Estimates for ideal, clean interfaces

Formula & Functional & Remark & Result \\
\hline
Cr$_3$C (010) covered by IrO$_2$ (100) & estimated r²SCAN+rVV10 & - & ideal work of separation (W$_{sep}$) 6.1 J/m² \\
Pm-3m Ca3SnO(100) on C2/m Sc2Si2O7(010) & estimated r²SCAN+rVV10 & - & ideal work of separation (W$_{sep}$) 1.44 J/m² \\
NdNbO$_4$ (010) covered by Ag (100) & estimated r²SCAN+rVV10 & this method failed a lab check: work of separation & ideal work of separation (W$_{sep}$) 0.61 J/m² \\
Y(0001) on AlN(11−20) (wurtzite structure) & estimated r²SCAN+rVV10 & this method failed its lab check & separation work 2.38 J/m² \\
BP (110) covered by ZnAs$_2$ (010) & estimated r²SCAN+rVV10 & - & ideal work of separation (W$_{sep}$) 0.89 J/m² \\
SrZrN$_2$ (10$\bar{1}$4) covered by TbZn (110) & estimated r²SCAN+rVV10 & this method failed a lab check: work of separation & ideal work of separation (W$_{sep}$) 1.6 J/m² \\
PbSb$_2$O$_6$ (11$\bar{2}$0) covered by CdBr$_2$ (0001) [4H polytype] & estimated r²SCAN+rVV10 & - & ideal work of separation (W$_{sep}$) 0.22 J/m² \\
P42/mmc PtS(100) on R3m InSe(0001) & estimated r²SCAN+rVV10 & - & ideal work of separation (W$_{sep}$) 0.65 J/m² \\
Pm-3m PdCu3(111) on Fm-3m La(100) & estimated r²SCAN+rVV10 & - & ideal work of separation (W$_{sep}$) 2.83 J/m² \\
P63/mmc NiSb(10-11) on Fm-3m Fe3Al(100) & estimated r²SCAN+rVV10 & - & ideal work of separation (W$_{sep}$) 3.51 J/m² \\
Pm-3m NbRh3(110) on P63/mmc Nb2GaC(10-10) & estimated r²SCAN+rVV10 & - & ideal work of separation (W$_{sep}$) 2.97 J/m² \\
Na (100) covered by LaPd$_3$ (111) & estimated r²SCAN+rVV10 & - & ideal work of separation (W$_{sep}$) 1.18 J/m² \\
Pca21 ZrO2(100) on Fm-3m PrN(100) & estimated r²SCAN+rVV10 & - & ideal work of separation (W$_{sep}$) 1.74 J/m² \\
TlAgTe (101) covered by VH$_2$ (111) & estimated r²SCAN+rVV10 & this method failed a lab check: work of separation & ideal work of separation (W$_{sep}$) 0.61 J/m² \\
Cu$_3$Al (100) covered by Sc$_2$C (0001) & estimated r²SCAN+rVV10 & - & ideal work of separation (W$_{sep}$) 3.08 J/m² \\
GaAs (100) covered by A15 W (100) & estimated r²SCAN+rVV10 & this method failed a lab check: work of separation & ideal work of separation (W$_{sep}$) 3.22 J/m² \\